Estimated by a model fitted to DFT

With surrogate r2SCAN+rVV10, we obtain for beryllium oxide (0001)A with an iron palladium (101) overlayer (remark: this method failed a lab check: work of separation) an interface separation energy of 2.59 J/m².

Calculations on sodium telluride (111) with a VIr3 (111) overlayer with surrogate r2SCAN+rVV10 (remark: this method failed a lab check: work of separation) yield an interface separation energy of 0.94 J/m².

With surrogate r2SCAN+rVV10, we obtain for Fm-3m LaSb(100) on P4/nmm BaHfN2(001) (remark: this method failed a lab check: work of separation) an interface separation energy of 0.59 J/m².

With surrogate r2SCAN+rVV10, we obtain for rubidium hexachloroplumbate (110) with a zinc selenide (110) overlayer an interface separation energy of 0.2 J/m².

Calculations on Co2FeSi (110) with a Hf5Al3N (10-10) overlayer with surrogate r2SCAN+rVV10 yield an interface separation energy of 4.03 J/m².

With surrogate r2SCAN+rVV10, we obtain for Ta2Ni (110) with a Ta5Ge3 (110) overlayer an interface separation energy of 5.05 J/m².

With surrogate r2SCAN+rVV10, we obtain for NaHoS2 (10-14) with a copper vanadium selenide (110) overlayer an interface separation energy of 0.66 J/m².

Calculations on lead zirconate (011) with a platinum silicide (100) overlayer with surrogate r2SCAN+rVV10 (remark: this method failed a lab check: work of separation) yield an interface separation energy of 2.09 J/m².

With surrogate r2SCAN+rVV10, we obtain for AuSn4 (110) with a Fe3Al2Si4 (001) overlayer an interface separation energy of 2.23 J/m².

Calculations on tungsten (110)/ruthenium diboride (110) with surrogate r2SCAN+rVV10 (remark: this method has passed no lab check, and failed one on pairs that react) yield a work of interfacial separation per unit area of 5.23 J/m².

With surrogate r2SCAN+rVV10, we obtain for GST124 (0001) with a Ba3P2O8 (0001) overlayer an interface separation energy of 0.25 J/m².

Calculations on zinc germanium phosphide (110) with a TiNb3O6 (10-11) overlayer with surrogate r2SCAN+rVV10 yield an interface separation energy of 1.24 J/m².

With surrogate r2SCAN+rVV10, we obtain for scandium (0001)/calcium carbonate (10−14) (remark: this method failed a lab check: a work of adhesion's change between two substrates) a work of interfacial separation per unit area of 1.1 J/m².

Calculations on Fm-3m Ac(111) on R-3m CdCN2(01-12) with surrogate r2SCAN+rVV10 (remark: this method failed a lab check: work of separation) yield an interface separation energy of 1.26 J/m².

Calculations on CoGa3 (100) with a lead (100) overlayer with surrogate r2SCAN+rVV10 yield an interface separation energy of 1.25 J/m².

Calculations on antimony (0001)/calcium tungstate (001) with surrogate r2SCAN+rVV10 (remark: this method failed a lab check: a work of adhesion's change between two substrates) yield a work of interfacial separation per unit area of 0.27 J/m².

With surrogate r2SCAN+rVV10, we obtain for potassium hexachloropalladate(IV) (111) with an indium monotelluride (111) overlayer (remark: this method failed a lab check: work of separation) an interface separation energy of 0.69 J/m².

Calculations on P63/mmc WS2(0001) on I41/a CaWO4(101) with surrogate r2SCAN+rVV10 yield an interface separation energy of 0.34 J/m².

Calculations on titanium nitride (100) with a zirconium digermanide (001) overlayer with surrogate r2SCAN+rVV10 yield an interface separation energy of 1.45 J/m².

With surrogate r2SCAN+rVV10, we obtain for Cmcm CaAg(001) on P-3m1 Co2AlSi2(0001) an interface separation energy of 2.27 J/m².

With surrogate r2SCAN+rVV10, we obtain for P6422 TaSi2(0001) on P21 Te2O5(100) (remark: this method failed a lab check: work of separation) an interface separation energy of 3.16 J/m².

Calculations on P21212 Pd7Se4(100) on P4/nmm WO3(001) with surrogate r2SCAN+rVV10 (remark: this method failed a lab check: work of separation) yield an interface separation energy of 0.65 J/m².

Calculations on diplatinum silicide (101) with a FeAl6 (001) overlayer with surrogate r2SCAN+rVV10 yield an interface separation energy of 3.03 J/m².

Calculations on zinc aluminate (100) with a chromium tetraboride (100) overlayer with surrogate r2SCAN+rVV10 (remark: this method failed a lab check: work of separation) yield an interface separation energy of 3.66 J/m².